## junction between Hg0.375Cd0.1875Mg0.4375Se and In0.125Al0.625Ga0.25As0.375Sb0.625, coherently strained to (001)-oriented ZnS0.25Te0.75
ML-HSE06 with spin–orbit coupling results
remark: this method failed a lab check
conduction band offset of In0.125Al0.625Ga0.25As0.375Sb0.625 with respect to Hg0.375Cd0.1875Mg0.4375Se: 1.14 eV

## ThAgWInTe in P4/nmm
ML-r2SCAN results
E_form: -0.32 eV/atom

## amorphous 68.1Ta2O5-31.9HfO2 (mol%)
ML-r2SCAN+rVV10 results
remark: a learned potential made the glass
formation energy per atom (E_form): -3.15 eV/atom

## amorphous 75ZnO·21.2Ga2O3·3.8In2O3
ML-r2SCAN+rVV10 results
remark: a learned potential made the glass
mass density: 5.48 g/cm^3